Machine-learning estimates, not calculations

{"formula": "Fm-3m LaSe(100) on F-43m SiC(100)", "xc": "ML-estimated r2SCAN+rVV10", "remark": "this method failed a lab check: work of separation", "ideal work of separation [J/m^2]": 3.39}